Estimates, from a fitted model

Table. ML-estimated energy gap [eV].
Cs₀.₂Li₀.₈F (cesium lithium fluoride) is 11.03
Cd₃Te₁.₈Se₀.₂MoO₁₀ is 3.83
KAl₃As₂S₁₀ is 2.64
Sr₀.₀₁Ba₀.₉₉MgSnSe₄ is 2.13
K₂Hg₃Ge₂O₈ is 2.97
Sr₀.₈₅Ba₀.₁₅HfO₃ (strontium barium hafnium oxide) is 5.95
Dy₃GaNiSe₇ (dysprosium gallium nickel selenide) is 1.28
Sr₁.₉₅Ba₀.₀₅CdAs₂ (strontium barium cadmium arsenide) (Cm) is 1.13
Yb₀.₉Fe₀.₁NbO₄ (ytterbium iron niobium oxide) is 4.44
ScI₃ (scandium iodide) is 2.76
Ba₃RhS₄F is 1.60
TbCd₃P₃ (terbium cadmium phosphide) is 1.00
SiWF₁₀ is 6.03
Ga₁.₀₉Fe₀.₉₁O₃ (gallium iron oxide) is 2.33
Fe0.11Cu0.89O is 1.69
Rb₂Ga₂Br₂O₉ is 4.67
CaCuSO is 1.59
AgTePO₅ is 3.78
Ba2EuTa0.7Nb0.3O6 is 3.73
Ca₀.₀₅Cu₁.₈₇N₀.₁₂O₀.₉₆ is 2.20
VFeMo₀.₉W₀.₁O₇ is 2.20
Li₀.₀₃Na₀.₉₇F (lithium sodium fluoride) is 10.92
B₀.₀₄Ga₀.₉₆As is 1.39
BaLaAuO₃ (barium lanthanum gold oxide) is 3.08
KAg₂PSe₄ is 2.15
Ag9GaS6 is 1.15
Cs3Sb0.9Bi1.1Cl9 is 2.82
GeBiTe₃ is 0.15
Pb₀.₀₈Cu₀.₉₂Se₂O₅ is 2.79
Zn₀.₁₇Cd₀.₈₃Te (zinc cadmium telluride) is 1.61
Bi₃.₉La₀.₁Ti₃O₁₂ (bismuth lanthanum titanium oxide) is 3.56
Ba₂BrN is 1.92